# Approximate values from a learned model for real and hypothetical materials (not calculations)

We ran ML-r2SCAN on AgAu2Ga2 [C2/m] and found that its interband ε2 at 0.5 eV is 73. When Ca7Ge3N2 [Cmmm] is calculated with ML-r2SCAN, the interband ε2 at 0.5 eV is 7. We ran ML-r2SCAN on Mg6GaGe2 [P-62m] and found that its interband ε2 at 0.5 eV is 19. We ran ML-r²SCAN+rVV10 on Ba6BiTe2P7 [Amm2] and found that its interband ε2 at 0.5 eV is 5. When K2Ti2InB4Ir9 [P6_3/mmc] is calculated with ML-r2SCAN, the interband ε2 at 0.5 eV is 32. When RhAgZn2 [P4/mmm] is calculated with ML-r2SCAN, the interband ε2 at 0.5 eV is 28. When Y6Au2Ge [P4/nmm] is calculated with ML-r2SCAN, the interband ε2 at 0.5 eV is 56. We ran ML-r2SCAN on Ta8Be2CoRu [P4/mcc] and found that its interband ε2 at 0.5 eV is 85. When GeAg4In8 [Pmm2] is calculated with ML-r2SCAN, the interband ε2 at 0.5 eV is 168. When Ti2Nb4AlMoC11 [Cmmm] is calculated with ML-r2SCAN, the interband ε2 at 0.5 eV is 42. We ran ML-r2SCAN on Ca2SiN2 [Cmce] and found that its interband ε2 at 0.5 eV is 4.0. When Y4Sc2Al4Si2Ag3 [P4/mbm] is calculated with ML-r2SCAN, the interband ε2 at 0.5 eV is 44. We ran ML-r²SCAN+rVV10 on Zn6W3O2 [R-3] and found that its interband ε2 at 0.5 eV is 29. We ran ML-r2SCAN on SrZn2GaSi [I4mm] and found that its interband ε2 at 0.5 eV is 15. When Pt5Bi2Se2 [C2/m] is calculated with ML-r2SCAN, the interband ε2 at 0.5 eV is 65. We ran ML-r2SCAN on Ca6Ta21Mn3In2 [R3m] and found that its interband ε2 at 0.5 eV is 83. When LaAuGa3 [I-4m2] is calculated with ML-r2SCAN, the interband ε2 at 0.5 eV is 38. When Ag4Au2Pt3 [C2/m] is calculated with ML-r2SCAN, the interband ε2 at 0.5 eV is 78. When Pt8PTe2 [C2/m] is calculated with ML-r2SCAN, the interband ε2 at 0.5 eV is 71. When Ca2Ag8Al [P4/mmm] is calculated with ML-r2SCAN, the interband ε2 at 0.5 eV is 95. When Ga4Bi3As [I-42m] is calculated with ML-r²SCAN+rVV10, the interband ε2 at 0.5 eV is 5. We ran ML-r2SCAN on Ti2Ta6W [P-3m1] and found that its interband ε2 at 0.5 eV is 156. When NiCu2Au5 [P4/mmm] is calculated with ML-r2SCAN, the interband ε2 at 0.5 eV is 77. We ran ML-r2SCAN on LaMg3Rh4 [P4/mmm] and found that its interband ε2 at 0.5 eV is 52.